# Approximate values from a learned model

C14H19IO4 in P21, No. 4 was studied in ML-HSE06, where its predicted minimum direct energy gap equals 4.88 eV.
K3Sc(PO4)2 in C2/m, No. 12 was studied in ML-r2SCAN+SOC, where its conduction-band spin-splitting coefficient α equals 0.0000 eV Å.
Ti6Ga5 in C2/m was studied in ML-r2SCAN, where its absorption cross section per particle volume (C_abs/V) for a small sphere immersed in water, 700 to 1350 nm equals 4.66 μm²/μm³.
GdCo4Ag in F-43m was studied in ML-r2SCAN, where its vib. free energy (600 K) equals -177 meV per atom.